# Values estimated by a neural network for possibly hypothetical materials

[ML-r2SCAN] tetragonal Al8 Sc1 (I4/mmm), Sc_Al + Al_Sc antisite pair, charge: 0: close anti-site pair energy = 0.91 eV
[ML-r2SCAN] monoclinic Ag2 Mg1 Sr2 (C2/m): formation energy per atom = -0.22 eV per atom
[ML-r2SCAN with HSE06's shift] amorphous Al0.58La0.38Bi0.04O1.5 (remark: a learned potential made the glass; this method failed a lab check): predicted Tauc optical gap = 4.97 eV
[ML-r2SCAN+rVV10] cubic Ca1 Ta3(100) surface (Fm-3m): surface formation energy = 1.05 J m-2
[ML-r2SCAN] rhombohedral Bi6 Cr4 Ga1 Pb1 S12 (R-3m), neutral V_Bi, Bi-rich: ΔEf = 0.29 eV
[ML-r2SCAN] Ti (P63/mmc), dilute Pd solute: E_sol relative to the pure solute element = -0.73 eV
[ML-r2SCAN+U] orthorhombic O3 V1 Y1 (Pnma) (remark: without LO-TO splitting): ω_max(Γ) = 668 cm-1
[ML-r2SCAN] Pb7PtTi16O40 (Amm2): predicted band gap = 1.95 eV
[ML-r2SCAN] orthorhombic Ba3 Cl6 Cs6 F8 Ni1 (Pnma): effective mass of electrons = 37 mₑ
[ML-r2SCAN+rVV10 with HSE06 band edges] C2/m Pt3Si(10-1) on Fm-3m SrS(100) (remark: this method failed a lab check): Schottky barrier height for electrons = 1.43 eV
[ML-r2SCAN on a learned potential's paths] orthorhombic Au2 Co1 (Immm), Au diffusion via vacancies, path: the easiest: migration energy ΔEm = 0.51 eV
[ML-r2SCAN] TiIr/a-HfO2, with 7 interfacial O atoms per nm² (remark: a learned potential made the glass): unrelaxed work of adhesion = 3.89 J m-2
[ML-r2SCAN+rVV10] Ia-3 Mg3P2(100) on Fm-3m Al(100), fit 4 (remark: this method failed a lab check): work of separation = 1.21 J m-2
[ML-r2SCAN+rVV10 with HSE06 band edges] BaYAuSe3 (Cmcm), Y on Au's site, in the growth that favours it most (remark: further charges may be stable): defect formation enthalpy with the Fermi energy at midgap = 3.49 eV
[ML-r2SCAN] amorphous SiO2/HfO2 with an oxide layer of 75% Ba and 25% Rb (remark: a learned potential made the glass; this method failed a lab check; the HfO2 is largely crystalline): change in threshold voltage = -1.555 V
[ML-r2SCAN+U] monoclinic Al3 B1 O6 (C2/c), at 300 K: κL (isotopically pure) = 18.0 W m-1 K-1